Output of a DFT surrogate

Mg on Al's site in CuAlTe2 in I-42d was studied in ML-r2SCAN+rVV10 with HSE06 band edges (remark: further charges may be stable), where its acceptor level (0/−1) above E_v equals 0.05 eV.
Sb on Te's site in ZnInAsTe in R3m was studied in ML-hybrid DFT (HSE06) (remark: further charges may be stable), where its acceptor level (0/−1) above E_v equals 0.04 eV.
Within ML-hybrid DFT (HSE06), N on O's site in AgZn2GaO4 in I-42m (remark: further charges may be stable) is found to have an acceptor level (0/−1) above E_v of 1.56 eV.
Within ML-r2SCAN with HSE06 band edges, V_Br in BaAlBr5 in No. 14 (remark: further charges may be stable) is found to have an acceptor level (0/−1) above E_v of 3.97 eV.
Sr on Ba's site in BaZn2(AsO4)2 in P21/c was studied in ML-DD-RSH-CAM (remark: further charges may be stable), where its acceptor level (0/−1) above E_v equals 6.89 eV.
F on As's site in Ag3AsF4 in I-42m was studied in ML-hybrid DFT (HSE06) (remark: further charges may be stable), where its acceptor level (0/−1) above E_v equals 0.62 eV.
C_O in ZnO in No. 186 was studied in ML-hybrid DFT (HSE06) (remark: further charges may be stable), where its acceptor level (0/−1) above E_v equals 2.21 eV.
C_Sb in Na3SnSb3 in No. 14 was studied in ML-hybrid DFT (HSE06) (remark: further charges may be stable), where its acceptor level (0/−1) above E_v equals 0.28 eV.
Ga on Sn's site in BeCdSn2As4 in I-4 was studied in ML-r2SCAN+rVV10 with HSE06 band edges (remark: further charges may be stable), where its acceptor level (0/−1) above E_v equals 0.00 eV.
Ca_In in Ca3In2N4 in No. 15 was studied in ML-r2SCAN with HSE06 band edges (remark: further charges may be stable), where its acceptor level (0/−1) above E_v equals 0.36 eV.
Zr_Y in Bi2Y4O9 in No. 55 was studied in ML-r2SCAN with HSE06 band edges (remark: further charges may be stable), where its acceptor level (0/−1) above E_v equals 3.38 eV.
Within ML-hybrid DFT (HSE06), Li_Mg in Mg2SnGeN4 in No. 31 (remark: further charges may be stable) is found to have an acceptor level (0/−1) above E_v of 0.84 eV.
N_O in LaCuOS in No. 129 was studied in ML-hybrid DFT (HSE06) (remark: further charges may be stable), where its acceptor level (0/−1) above E_v equals 0.09 eV.
Within ML-r2SCAN with HSE06 band edges, Cr on Sr's site in Sr2InNbO6 in P21/c (remark: further charges may be stable) is found to have an acceptor level (0/−1) above E_v of 4.29 eV.
Sb_Se in PtSnSe in No. 29 was studied in ML-r2SCAN with HSE06 band edges (remark: further charges may be stable), where its acceptor level (0/−1) above E_v equals 0.01 eV.
Cl_S in Cu2GeS3 in No. 9 was studied in ML-r2SCAN with HSE06 band edges (remark: further charges may be stable), where its acceptor level (0/−1) above E_v equals 0.80 eV.
N_O in Li3GaO3 in No. 148 was studied in ML-DD-RSH-CAM (remark: further charges may be stable), where its acceptor level (0/−1) above E_v equals 4.43 eV.
As on S's site in K2S2 in P-62m was studied in ML-r2SCAN+rVV10 with HSE06 band edges (remark: further charges may be stable), where its acceptor level (0/−1) above E_v equals 2.07 eV.
Within ML-r2SCAN with HSE06 band edges, Ho_Ba in Ba2Ge in No. 62 (remark: further charges may be stable; 4f levels left out) is found to have an acceptor level (0/−1) above E_v of 0.52 eV.
F_O in garnet-type Ca3Zn3Te2O12 was studied in ML-hybrid DFT (HSE06) (remark: further charges may be stable), where its acceptor level (0/−1) above E_v equals 3.65 eV.
Tb on Zr's site in ZrO2 in P21/c was studied in ML-DFT (r2SCAN) (remark: further charges may be stable; 4f levels left out), where its acceptor level (0/−1) above E_v equals 0.62 eV.
Within ML-r2SCAN with HSE06 band edges, Rb_Ba in ordered Ba0.75Sr0.25O in No. 65 (remark: further charges may be stable) is found to have an acceptor level (0/−1) above E_v of 0.38 eV.
Mg_Zr in MgZrN2 in No. 166 was studied in ML-hybrid DFT (HSE06) (remark: further charges may be stable), where its acceptor level (0/−1) above E_v equals 0.00 eV.
Within ML-hybrid DFT (HSE06), Cr_Sn in AgCuZnSnTe4 in No. 82 (remark: further charges may be stable) is found to have an acceptor level (0/−1) above E_v of 0.19 eV.
Within ML-r2SCAN with HSE06 band edges, P on Ga's site in GaAlP2 in I-42d (remark: further charges may be stable) is found to have an acceptor level (0/−1) above E_v of 2.09 eV.
Interstitial As in GaIn4As5 in Imm2 was studied in ML-r2SCAN with HSE06 band edges (remark: further charges may be stable), where its acceptor level (0/−1) above E_v equals 0.68 eV.
O_F in CsTlCdF6 in No. 74 was studied in ML-r2SCAN with HSE06 band edges (remark: further charges may be stable), where its acceptor level (0/−1) above E_v equals 2.47 eV.
A vanadium dopant on an O site in ZnMo2Pt7O21 in No. 29 was studied in ML-r2SCAN+rVV10 with HSE06 band edges (remark: further charges may be stable), where its acceptor level (0/−1) above E_v equals 1.60 eV.
Within ML-r2SCAN+rVV10 with HSE06 band edges, Li on Be's site in BeIn4P4O in R3m (remark: further charges may be stable) is found to have an acceptor level (0/−1) above E_v of 0.08 eV.
Interstitial Mg in Al2MgO4 in I4/mmm was studied in ML-DD-RSH-CAM (remark: further charges may be stable), where its acceptor level (0/−1) above E_v equals 7.60 eV.
O_N in PNF2 in No. 36 was studied in ML-r2SCAN+rVV10 with HSE06 band edges (remark: further charges may be stable), where its acceptor level (0/−1) above E_v equals 4.19 eV.
Interstitial H in Mg2Mo3O8 in P63mc was studied in ML-r2SCAN with HSE06 band edges (remark: further charges may be stable), where its acceptor level (0/−1) above E_v equals 2.71 eV.